Calculated results with some random noise added

Formula  Symmetry  System  Functional  Remark  Result
4H-SiC  P63mc  As on Si's site next to S on C's site  approximate HSE06 hybrid DFT  -  transition level above valence band (+3/+2) 1.26 eV
Si  -  diffusion of interstitial Br, q=+1  approximate r2SCAN meta-GGA  The program warned of excitonic_instability at the lowest form or on the highest hop, so an electronic state may not be the lowest; At the highest saddle the closed shell isn't the lowest electronic state; If the spin changes on the way, to 2 unpaired electrons, the barrier in r2SCAN in the smaller cell could be as low as 1.60 eV  migration barrier (in all three dimensions) 1.47 eV